Properties predicted by machine learning for materials that may not exist (not calculations):

When glassy (Al2O3)0.245(SrO)0.322(Ta2O5)0.154(SiO2)0.28 is calculated with ML-DFT-r2SCAN (remark: a learned potential made the glass), the formation energy is -3.13 eV per atom.
We ran ML-DFT-r2SCAN on neutral Vac_Sr in AuSr2N in R-3m (Sr-rich) and found that its E_f is 3.83 eV.
We ran ML-r2SCAN+rVV10 on CaIn2Cl6 in C2/c and found that its effective mass of holes is 3.8 m₀.
When SrAu2I8 in C2/m is calculated with ML-DFT-r2SCAN, the effective mass of holes is 1.33 m₀.
When Hg0.4375Mg0.5625Te/InSb, pseudomorphic on InP0.1875Sb0.8125(001) is calculated with ML-HSE06 + spin-orbit coupling (remark: this method failed a lab check), the band offset VBM(Hg0.4375Mg0.5625Te) − VBM(InSb) is -0.82 eV.
We ran ML-r2SCAN+rVV10 with HSE06 band edges on the Zn(0001)/ML HfSe2 contact (remark: this method failed a lab check) and found that its Schottky barrier to the conduction band is 0.22 eV.
We ran ML-r2SCAN with hybrid band edges on amorphous P0.6Mg0.4O1.9 on GaN (remark: a learned potential made the glass; this method failed a lab check) and found that its conduction band offset (P0.6Mg0.4O1.9 relative to GaN) is 4.14 eV.
When In2Ta5C3 in P63/mcm is calculated with ML-DFT-PBEsol, the resistivity ρ at 300 K is 34.0 μΩ·cm.
We ran ML-r2SCAN+U on BeGdCsS3 in Cmcm and found that its predicted energy band gap is 2.96 eV.
We ran an ML model of the study of adsorption in HSE06 (starting from r2SCAN's structures) on a PdNiP4(001) slab in P2/m and found that its CO adsorption energy (HSE06) is -0.39 eV.
We ran ML-r2SCAN with hybrid band edges on amorphous Hf0.8Mg0.2O1.8 on 4H-SiC (remark: a learned potential made the glass; this method failed a lab check) and found that its conduction band offset (Hf0.8Mg0.2O1.8 relative to 4H-SiC) is 0.90 eV.
When ZrSi14SnMo14W2 in Amm2 is calculated with ML-DFT-r2SCAN, the formation energy per atom is -0.38 eV per atom.
When amorphous Ge11Te65Se24 is calculated with ML-r2SCAN+rVV10 (remark: a learned potential made the glass), the ρ is 5.27 g/cm3.
When a bilayer of TiVS4 is calculated with ML-r2SCAN+rVV10 (remark: this method failed a lab check), the ideal work of separation is 0.344 J m⁻².
When Cu3SiSe3 in R-3 is calculated with ML-vdW-DF-cx, the formation energy per atom is -0.17 eV per atom.
We ran ML-DFT-r2SCAN on a dilute Ru solute in W in Pm-3n and found that its enthalpy of dissolution of the solute from its elemental form is 0.11 eV.